These calculated values have been blurred a little, so none is exact.

The approximate HSE06+SOC value of the electron barrier from the first layer into the second for the interface of AlP with In0.8125Al0.1875As0.25P0.75, coherently strained to (001)-oriented GaAs is about -0.06 eV.
The approximate HSE06 number for the metastable transition level below conduction band (-1/-2) of the calcium-germanium pair (CaY–GeY) in cubic Y2O3 is 2.0 eV.
Next is diffusion of interstitial potassium in zirconium oxide (ZrO2) (P21/c, monoclinic, singly positive), where approximate r2SCAN puts the upper bound on the migration barrier (within the (-1 0 2) plane) at 2.33 eV.
The value we adopt for the approximate r2SCAN migration barrier (in all three dimensions) of diffusion of phosphorus-site selenium via phosphorus vacancies in gallium phosphide (GaP) (doubly negative) is 2.8 eV.
When the scandium-carbon pair (Sc_Si–C_i) in 4H-SiC is treated with approximate r2SCAN, the binding energy (positive if they attract) (Sc_Si(-1) + C_i(-1) → Sc_Si–C_i(-2)) is 0.45 eV.
The approximate r2SCAN number for the segregation energy (from the interior of Si) of the Si0.75Ge0.25/Si(001) heterostructure with an interfacial Ge or Si atom replaced by Tl (1.69×10¹⁴ cm⁻²) (remark: the alloy is an ordered stand-in) is -0.04 eV.
The table lists the approximate r2SCAN upper bound on the migration barrier (in all three dimensions) for diffusion of oxygen-site nitrogen via oxygen vacancies in gallium oxide (Ga2O3) (C2/m, β-phase, singly negative) as 4.53 eV.
The approximate HSE06 data give the migration barrier (in all three dimensions) for diffusion of interstitial chromium in titanium oxide (TiO2) (I41/amd, anatase, triply positive, unpaired electrons: 3) as about 1.08 eV.
The approximate HSE06 prediction for the binding energy (positive if they attract) (between neutral defects) of the titanium-vacancy pair (TiSi–VN) in beta-Si3N4 (P63/m) is 2.15 eV.
In the case of substitutional As on Ge site 3 of plane 4, with 1 Ge and 3 Si nearest neighbors, in sample 6 of an amorphous Ti0.50(Si,Ge)0.50 contact to Si0.5Ge0.5, the shift of the electron barrier from approximate HSE06 (VASP, unrelaxed) is about -0.68 eV.
Here the activation energy of diffusion for Ge migration by the vacancy mechanism in Cu (Fm-3m, fcc, on Cu's site, paired with a vacancy of Cu) is given by approximate r2SCAN as 1.78 eV.
This section concerns N in place of Ge or Si at the interface of Si0.5Ge0.5 on Si(001) (1.69×10¹⁴ per cm²) (remark: another sort of site lies lower; the alloy is an ordered stand-in), whose shift of the band offsets (Si0.5Ge0.5 less Si) in approximate HSE06 is about 0.0 eV.
The shift of the electron barrier obtained with approximate r2SCAN (VASP, relaxed) for the Ga dopant occupying Si site 4 in plane 2 of an amorphous Ti0.50Si0.50 contact to Si (2 Ti and 4 Si nearest neighbors, sample 9) is 0.09 eV.
Applied to the NbB/InGaP2(001) interface (remark: this method failed its lab check), approximate r2SCAN with HSE06 band edges gives the hole barrier as 0.99 eV.
Approximate HSE06 | Tl_Ge or Tl_Si at the Ge/Si0.25Ge0.75(001) heterointerface (1.59×10¹⁴ cm⁻²) (remark: the alloy is an ordered stand-in) | segregation energy (from the interior of Ge) | 0.0 eV
For Fd-3m Lu2Ti2O7(100) on P2/c ScNbO4(010), we find the approximate r2SCAN+rVV10 with HSE06 band edges valence offset (film less substrate) to be about -0.14 eV.
